Calculated results with some random noise added

{"formula": "bixbyite Y2O3", "case": "Ge-Hf pair (Ge_{Y}–Hf_{Y})", "xc": "approximate HSE06", "acceptor level (0/-1) below E_c [eV]": 1.09}
{"formula": "wurtzite ZnO", "sg": "P6_3mc", "case": "N-Na pair (N_{O}–Na_{Zn})", "xc": "approximate HSE06", "remark": "at or just beyond a band edge in HSE06", "double acceptor level (-1/-2) below E_c [eV]": -0.67}
{"formula": "HfSiO4", "sg": "I4_1/amd", "case": "La-Y pair (La_{Hf}–Y_{Hf})", "xc": "approximate HSE06", "acceptor level (0/-1) below E_c [eV]": 6.37}
{"formula": "wurtzite AlN", "sg": "P6_3mc", "case": "B-vacancy pair (B_{Al}–V_{Al})", "xc": "approximate HSE06", "remark": "B_Al–v_Al can rearrange into a lower defect", "triple acceptor level (-2/-3) below E_c [eV]": 2.41}
{"formula": "m-ZrO2", "case": "N-Ti pair (N_{O}–Ti_{Zr})", "xc": "approximate HSE06", "triple donor level (+3/+2) below E_c [eV]": 3.02}
{"formula": "ZnGaInO4", "sg": "P2/m", "case": "Ga-N pair (Ga_{Zn}–N_{O}), ordered mixed crystal", "xc": "approximate HSE06", "remark": "Ga_Zn–N_O(+4) may not be converged", "transition level (+4/+1) below E_c [eV]": 1.9}
{"formula": "beta-Si3N4", "case": "C-C pair (C_{N}–C_{N})", "xc": "approximate HSE06", "transition level (0/-2) below E_c [eV]": 2.18}
{"formula": "monoclinic HfO2", "sg": "P2_1/c", "case": "F-Sc pair (F_{O}–Sc_{Hf})", "xc": "approximate HSE06", "donor level (+1/0) below E_c [eV]": 5.6}